# Neural-network predictions for materials that may not exist (not first-principles results)

Within ML-r2SCAN and r2SCAN+rVV10, KRbSr4N2F4 (P-3m1) is found to have a static dielectric constant of 14. the tantalum nitride (100)/MoSSe monolayer (Se side down) junction was studied in ML-r2SCAN+rVV10, where its unrelaxed work of separation equals 1.2 J/m².